Within ML-r2SCAN, Lu4TaN3O16 (Pmm2, orthorhombic) is found to have a static k value of 10.4.

Within ML-r²SCAN and HSE06, RbPd2F5 (Pmm2) is found to have a static k value of 5.80.

Within ML-r2SCAN, Cu2InGaS4 (I-4, tetragonal) is found to have a static k value of 10.4.

La2GaN3 (C2/c, monoclinic) was studied in ML-r2SCAN, where its static k value equals 38.1.

Within ML-r²SCAN and HSE06, MgSc2S4 (Cmmm) is found to have a static k value of 16.1.

Within ML-r²SCAN+U and HSE06, In4Ag3AuS8 (P6_3/mmc, hexagonal) is found to have a static k value of 13.1.

SrCl2O4 (Fddd, orthorhombic) was studied in ML-PBE0, where its static k value equals 7.3.

ScNb2Ni2SbO11 (P-1, triclinic) was studied in ML-r2SCAN, where its static k value equals 20.4.

Within ML-r²SCAN and r²SCAN+rVV10, CsZnBrCl2 (Pnma, orthorhombic) is found to have a static k value of 6.15.

CuGe16F31 (P1, triclinic) was studied in ML-r2SCAN, where its static k value equals 15.3.

Zn14In9Ga7P2O42 (Pc, monoclinic) was studied in ML-r2SCAN, where its static k value equals 13.5.

Within ML-r²SCAN and HSE06, Sr2ZrGeO6 (Pnma, orthorhombic) is found to have a static k value of 24.2.

Within ML-r2SCAN, MgAgAs-type ErPtSb is found to have a static k value of 19.3.

Within ML-r2SCAN, Bi2SnO5 (P21) is found to have a static k value of 30.5.

LiBa3TaO6 (R-3c, rhombohedral) was studied in ML-r2SCAN, where its static k value equals 26.6.

Within ML-r²SCANh, Be2Al8AsP7Se2 (P1, triclinic) is found to have a static k value of 9.1.

Within ML-HSEsol, ordered In0.875Al0.125Sb (F-43m, cubic) is found to have a static k value of 14.8.

Within ML-PBEsol+U, BaNi2(TaO4)2 (R-3, rhombohedral) is found to have a static k value of 14.6.

Within ML-r²SCAN+U and HSE06, Hf2Mg2CrO9 (P-1, triclinic) is found to have a static k value of 14.5.

Within ML-r2SCAN, Pt2TeSe4 (P2_12_12_1, orthorhombic) is found to have a static k value of 19.4.

Hf2GaCoF12 (P2/m, monoclinic) was studied in ML-r²SCAN+U and HSE06, where its static k value equals 9.7.

LaScTa2Pd3Se11 (Pnma, orthorhombic) was studied in ML-r²SCANh, where its static k value equals 18.0.

Within ML-HSE06, Tl2Pt3SnS6 (P-3m1, trigonal) is found to have a static k value of 14.7.

AgMg2AlTe4 (I-42m, tetragonal) was studied in ML-r²SCAN and r²SCAN+rVV10, where its static k value equals 8.2.

Within ML-r²SCAN+U+rVV10 and HSE06, RbNiI3 (P63/mmc) is found to have a static k value of 9.1.

NiWO3 (Pnma, orthorhombic) was studied in ML-r²SCAN+U, with HSE06's ε∞, where its static k value equals 19.9.

Within ML-r2SCAN, KNbGe2O7 (P-1, triclinic) is found to have a static k value of 13.9.

Within ML-r²SCAN+U and HSE06, Ba6Sc2Fe4O15 (P2/c) is found to have a static k value of 18.9.

Within ML-r²SCANh, ZrIn4CO4F12 (Cmmm, orthorhombic) is found to have a static k value of 7.5.

Ba4FeNiF12 (P2_1, monoclinic) was studied in ML-r²SCAN and HSE06, where its static k value equals 10.9.

Within ML-r²SCAN and r²SCAN+rVV10, Ag2Ga2TeS3 (C2) is found to have a static k value of 9.9.

LiNd2HO3 (Immm, orthorhombic) was studied in ML-r2SCAN, where its static k value equals 27.0.